* Ir<sub>2</sub>TaSi in Fm-3m, cubic, neutral Si vacancy (VSi), Si-rich: ML-r²SCAN formation energy E<sub>f</sub> -0.06 eV
* NaSiSe<sub>2</sub> in C2/m, monoclinic, Si self-interstitial (Si<sub>i</sub>), Δμ at the growth limit of lowest defect ΔH<sub>f</sub>: ML-r²SCAN+rVV10 with HSE06 band edges (remark: further charges may be stable) formation energy with the Fermi level at midgap 2.61 eV
* TlBa<sub>4</sub>Bi<sub>3</sub>O<sub>12</sub>(22-1) slab in C2/m, monoclinic: ML-r²SCAN γ<sub>surf</sub> 0.75 J/m2
* In<sub>3</sub>Cd<sub>2</sub>N in Pma2, orthorhombic: ML-r²SCAN plasma energy 5.04 eV
* Li<sub>3</sub>Ni<sub>2</sub>CoO<sub>6</sub> in C2/m, monoclinic: ML-r²SCAN+U electron band mass 3.0 m0
* a-ZrO<sub>2</sub>/Pt<sub>3</sub>Bi interface: ML-r²SCAN (remark: a learned potential made the glass) unrelaxed W<sub>sep</sub> 0.55 J/m2
* Sc<sub>5</sub>Pb<sub>3</sub>/Si(001) stack, with segregated Pt: ML-r²SCAN with HSE06 band edges (remark: this method failed a lab check) Schottky barrier Φ<sub>n</sub> 0.21 eV
* SbSiSe in I4/mmm, tetragonal: ML-r²SCAN+rVV10 G-modulus 18.8 GPa
* Sc2ZnS4 in Pnma, at 300 K: ML-r²SCAN lattice thermal conductivity κ<sub>pure</sub> of isotopically pure material 5.4 W/m·K
* fluorite CaF<sub>2</sub>(110)/monoclinic Lu<sub>2</sub>SiO<sub>5</sub>(20-1) stack: ML-r²SCAN+rVV10 with HSE06 band edges valence-band offset (CaF<sub>2</sub> minus Lu<sub>2</sub>SiO<sub>5</sub>) -2.89 eV
* Fm-3m Pt(100) on Cmce KO(110): ML-r²SCAN+rVV10 (remark: this method failed a lab check) interfacial work of separation 1.15 J/m2
* Sr3CoInO6 in R-3c: ML-r²SCAN+U and HSE06 high-frequency dielectric constant 4.10
* cubic HfO<sub>2</sub>(110)/orthorhombic GeF<sub>2</sub>(011) stack: ML-r²SCAN+rVV10 with HSE06 band edges valence-band offset (HfO<sub>2</sub> minus GeF<sub>2</sub>) -1.00 eV
* W2B on GaN(0001): ML-r²SCAN interfacial energy γ 2.61 J/m2
* TiPt<sub>3</sub>/GaP(001) stack: ML-r²SCAN interfacial energy γ 0.78 J/m2
* BaCu<sub>2</sub>FeSe<sub>4</sub> in P3<sub>1</sub>21, trigonal, As dopant on a Fe site (AsFe), Δμ at the growth limit of lowest defect ΔH<sub>f</sub>: ML-r²SCAN+rVV10 with HSE06 band edges (remark: further charges may be stable) formation energy with the Fermi level at midgap 0.96 eV
* F-43m CdS(100) on Pm-3m KMnF3(100): ML-r²SCAN+rVV10 (remark: this method failed a lab check) interfacial work of separation 0.79 J/m2
* Rh4Zn3Ge in P4/mmm: ML-r²SCAN G-modulus 91 GPa
* YSF in P21/m, interstitial Y: ML-DD-RSH-CAM (remark: further charges may be stable) (+1/0) level relative to the valence band maximum 3.83 eV
* CoNiPt<sub>2</sub> in P4/mmm, tetragonal: ML-r²SCAN G-modulus 104 GPa
* InAs<sub>0.1875</sub>P<sub>0.75</sub>Sb<sub>0.0625</sub>/ZnSe<sub>0.8125</sub>Te<sub>0.1875</sub> interface on a (110) InP substrate: ML-HSE06+SOC (remark: this method failed a lab check) valence-band offset (InAs<sub>0.1875</sub>P<sub>0.75</sub>Sb<sub>0.0625</sub> minus ZnSe<sub>0.8125</sub>Te<sub>0.1875</sub>) 0.47 eV
* non-crystalline In–K–Ta–O (25.2 at.% In, 13.5 at.% K, 4.8 at.% Ta and 56.5 at.% O): ML-r²SCAN (remark: a learned potential made the glass) ε<sub>s</sub> 14.0
* Na(110)/KBr(110) (rock salt structure): ML-r²SCAN+rVV10 with HSE06 band edges Schottky barrier Φ<sub>n</sub> 0.94 eV
* a-NiFeP (atomic ratio Ni:Fe:P = 44:39:17): ML-r²SCAN (remark: a learned potential made the glass) mass per unit volume 7.74 g/cm^3